Estimates for ideal, clean interfaces

According to ML-estimated r²SCAN+rVV10, cubic GaN(100) with a Co2Al9(001) overlayer (remark: this method failed a lab check: work of separation) has a work per unit area to separate the interface into two free surfaces of 4.2 J/m^2. At the ML-estimated r²SCAN+rVV10 level, a Pb(001) coating on TaN-terminated ε-Fe2N-type Ta2N(−12−11) (remark: this method has passed no lab check, and failed one on pairs that react) shows a reversible work per unit area to separate the interface into two free surfaces of 1.8 J/m^2. At the ML-estimated r²SCAN+rVV10 level, AlP(111)A with a Ru(0001) overlayer (remark: this method failed a lab check: work of separation) shows a work per unit area to separate the interface into two free surfaces of 2.8 J/m^2. At the ML-estimated r²SCAN+rVV10 level, SrMg2Bi2(0001) with a NiGe(011) overlayer (remark: this method failed a lab check: work of separation) shows a work per unit area to separate the interface into two free surfaces of 1.1 J/m^2. At the ML-estimated r²SCAN+rVV10 level, Fd-3m SrPd2(100) on P4/nmm LiOH(001) (remark: this method failed a lab check: work of separation) shows a work per unit area to separate the interface into two free surfaces of 0.9 J/m^2. At the ML-estimated r²SCAN+rVV10 level, YAg(100) with a Mn5Ge3(10-10) overlayer shows a work per unit area to separate the interface into two free surfaces of 2.8 J/m^2. At the ML-estimated r²SCAN+rVV10 level, a Sc(0001) coating on Si-terminated FeSi-type CoSi(111) (remark: this method has passed no lab check, and failed one on pairs that react) shows a reversible work per unit area to separate the interface into two free surfaces of 4 J/m^2. According to ML-estimated r²SCAN+rVV10, MgO(100) with an YPtSb(100) overlayer has a work per unit area to separate the interface into two free surfaces of 0.7 J/m^2. According to ML-estimated r²SCAN+rVV10, GaSb(110) with a RuTe2(110) overlayer has a work per unit area to separate the interface into two free surfaces of 1.1 J/m^2. At the ML-estimated r²SCAN+rVV10 level, SrMg(111) with a LaSn3(111) overlayer shows a work per unit area to separate the interface into two free surfaces of 1.4 J/m^2. According to ML-estimated r²SCAN+rVV10, Zr(10-10) with a tetragonal YSi2(103) overlayer has a work per unit area to separate the interface into two free surfaces of 3 J/m^2. At the ML-estimated r²SCAN+rVV10 level, AlTaO4(010) with a Nb2C(100) overlayer (remark: this method failed a lab check: work of separation) shows a work per unit area to separate the interface into two free surfaces of 2.4 J/m^2. According to ML-estimated r²SCAN+rVV10, LiF(100) with a RuO2(110) overlayer (remark: this method failed a lab check: work of separation) has a work per unit area to separate the interface into two free surfaces of 0.7 J/m^2. According to ML-estimated r²SCAN+rVV10, P63/mmc Tl(10-11) on P-3m1 Ag2F(01-11) has a work per unit area to separate the interface into two free surfaces of 1.1 J/m^2. At the ML-estimated r²SCAN+rVV10 level, Hf2Si(101) with a CuTe(001) overlayer shows a work per unit area to separate the interface into two free surfaces of 1.6 J/m^2. At the ML-estimated r²SCAN+rVV10 level, TiSi2(010) [Fddd] with a Pd2Ge(10-10) overlayer shows a work per unit area to separate the interface into two free surfaces of 3 J/m^2. According to ML-estimated r²SCAN+rVV10, CdSiAs2(110) with a Pd(110) overlayer (remark: this method failed a lab check: work of separation) has a work per unit area to separate the interface into two free surfaces of 2.8 J/m^2. According to ML-estimated r²SCAN+rVV10, P6/mmm ZrB2(10-11) on I4/mmm WSi2(001) has a work per unit area to separate the interface into two free surfaces of 3.5 J/m^2. According to ML-estimated r²SCAN+rVV10, BaAg5(11-21) with a Na(110) overlayer has a work per unit area to separate the interface into two free surfaces of 1 J/m^2. According to ML-estimated r²SCAN+rVV10, Nb21S8(110) with a Na(110) overlayer has a work per unit area to separate the interface into two free surfaces of 1.2 J/m^2. At the ML-estimated r²SCAN+rVV10 level, Pm-3m VTc(100) on Im-3m W(100) shows a work per unit area to separate the interface into two free surfaces of 6.1 J/m^2. At the ML-estimated r²SCAN+rVV10 level, V3Ge(111) with a Ti3AlC(111) overlayer shows a work per unit area to separate the interface into two free surfaces of 4.6 J/m^2. At the ML-estimated r²SCAN+rVV10 level, Nb3Si2(111) with a ZrB2(10-11) overlayer shows a work per unit area to separate the interface into two free surfaces of 3.8 J/m^2. According to ML-estimated r²SCAN+rVV10, hexagonal BN(0001) with an YNiBi(100) overlayer has a work per unit area to separate the interface into two free surfaces of 0.5 J/m^2. According to ML-estimated r²SCAN+rVV10, I4/m Nb5Se4(110) on I-43d Y2C3(110) has a work per unit area to separate the interface into two free surfaces of 1.8 J/m^2. At the ML-estimated r²SCAN+rVV10 level, YH2(111) with a LiZn(100) overlayer shows a work per unit area to separate the interface into two free surfaces of 1.3 J/m^2. At the ML-estimated r²SCAN+rVV10 level, Ir4Si5(001) with an Y2BiO2(101) overlayer shows a work per unit area to separate the interface into two free surfaces of 1.7 J/m^2. According to ML-estimated r²SCAN+rVV10, NbAs(001) with a Ti3Al(10-10) overlayer has a work per unit area to separate the interface into two free surfaces of 4.4 J/m^2. At the ML-estimated r²SCAN+rVV10 level, Ni3Si(111) with a LaB6(111) overlayer shows a work per unit area to separate the interface into two free surfaces of 2.7 J/m^2. According to ML-estimated r²SCAN+rVV10, P63/mmc ZrNi3(10-11) on P21/m TiS3(10-1) (remark: this method failed a lab check: work of separation) has a work per unit area to separate the interface into two free surfaces of 3.1 J/m^2. According to ML-estimated r²SCAN+rVV10, ZrCl2(0001) with an YGe3(010) overlayer (remark: this method failed a lab check: work of separation) has a work per unit area to separate the interface into two free surfaces of 0.6 J/m^2. According to ML-estimated r²SCAN+rVV10, WB(001) with a Co2Si(100) overlayer has a work per unit area to separate the interface into two free surfaces of 5.3 J/m^2.